Machine-learning estimates, not calculations

hexagonal Ti (0001) on top of orthorhombic CuSe₂ (010) by estimated r2SCAN+rVV10 → work of separation 4.17 J/m²
cubic LaSb (100) on top of tetragonal MnF₂ (100) by estimated r2SCAN+rVV10 (remark: this method failed a lab check: work of separation) → work of separation 0.86 J/m²
orthorhombic Ir₂Si (001) on top of β-Ta₂N (10-10) by estimated r2SCAN+rVV10 → work of separation 4.18 J/m²
orthorhombic VB (010) on top of rutile-type RuO₂ (110) by estimated r2SCAN+rVV10 → work of separation 4.45 J/m²
P63/mmc Nb2GaC(0001) on P63mc CuI(10-10) by estimated r2SCAN+rVV10 (remark: this method failed a lab check: work of separation) → work of separation 2.2 J/m²
tetragonal VNi₃ (001) on top of orthorhombic PdGe (101) by estimated r2SCAN+rVV10 → work of separation 3.67 J/m²
I-43m Pd16S7(110) on Pm-3m CsBr(110) by estimated r2SCAN+rVV10 (remark: this method failed a lab check: work of separation) → work of separation 0.77 J/m²
cubic ScAl₃ (100) on top of FeB-type ZrGe (001) by estimated r2SCAN+rVV10 → work of separation 2.19 J/m²
I4/mmm Sm2O2Te(101) on P63mc InN(10-10) by estimated r2SCAN+rVV10 → work of separation 1.28 J/m²
Mg (0001)/Li₃PO₄ (010) by estimated r2SCAN+rVV10 (remark: this method failed a lab check: a work of adhesion's change between two substrates) → work of separation 0.42 J/m²
orthorhombic perovskite SrNbO₃ (100) on top of hexagonal TaSi₂ (10-10) by estimated r2SCAN+rVV10 → work of separation 2.42 J/m²
tetragonal Sr₂TiO₄ (001) on top of cubic perovskite KMgH₃ (110) by estimated r2SCAN+rVV10 → work of separation 0.46 J/m²
R-3c Zr3O(0001) on Fm-3m Al(110) by estimated r2SCAN+rVV10 → work of separation 3.52 J/m²
Ibam Ba2ZnBi2(010) on R-3m B(01-12) by estimated r2SCAN+rVV10 → work of separation 1.41 J/m²
K (110)/YVO₄ (100) by estimated r2SCAN+rVV10 (remark: this method failed a lab check: a work of adhesion's change between two substrates) → work of separation 0.71 J/m²
Pm-3m Ni3Ge(111) on Pm-3m YAg(111) by estimated r2SCAN+rVV10 → work of separation 3 J/m²
face-centered cubic Au (111) on top of monoclinic GdNbO₄ (22-1) by estimated r2SCAN+rVV10 (remark: this method failed a lab check: work of separation) → work of separation 0.7 J/m²
Fm-3m NaBr(110) on Pnma BaBr2(100) by estimated r2SCAN+rVV10 → work of separation 0.25 J/m²
Pm-3m YbPd(111) on Pm-3m LaPd3(100) by estimated r2SCAN+rVV10 → work of separation 2.98 J/m²
hexagonal Ru (0001) on top of cubic VFeSb (100) by estimated r2SCAN+rVV10 (remark: this method failed a lab check: work of separation) → work of separation 3.69 J/m²
Im-3m Fe(110) on Pnma Cr3C2(101) by estimated r2SCAN+rVV10 → work of separation 5.11 J/m²
cubic NbN (100) on top of tetragonal NbPd₃ (001) by estimated r2SCAN+rVV10 → work of separation 2.97 J/m²
Ti (0001)/ZrSiO₄ (101) by estimated r2SCAN+rVV10 (remark: this method failed a lab check: a work of adhesion's change between two substrates) → work of separation 2.48 J/m²
CsCl-type HoMg (100) on top of α-Al (100) by estimated r2SCAN+rVV10 → work of separation 2.42 J/m²
R-3m Bi3Se4(0001) on Pm-3m Ba3SnO(111) by estimated r2SCAN+rVV10 → work of separation 1.59 J/m²
orthorhombic LiC (101) on top of trigonal Li₂ZrF₆ (10-11) by estimated r2SCAN+rVV10 → work of separation 0.29 J/m²
cubic Fe (110) on top of tetragonal Ta₂Ni (110) by estimated r2SCAN+rVV10 → work of separation 5.11 J/m²
P6/mmm YSi2(10-10) on I4/mmm In(101) by estimated r2SCAN+rVV10 → work of separation 1.22 J/m²
NaCl-type TbTe (100) on top of hexagonal SrAs (10-10) by estimated r2SCAN+rVV10 (remark: this method failed a lab check: work of separation) → work of separation 0.9 J/m²
cubic CoGa (110) on top of orthorhombic Si₂CN₄ (100) by estimated r2SCAN+rVV10 (remark: this method failed a lab check: work of separation) → work of separation 1.19 J/m²
cubic ErSb (100) on top of tetragonal TaTe₄ (100) by estimated r2SCAN+rVV10 → work of separation 0.55 J/m²
P63/mcm Ti5Si3(10-10) on Fm-3m CoSi2(110) by estimated r2SCAN+rVV10 → work of separation 4.28 J/m²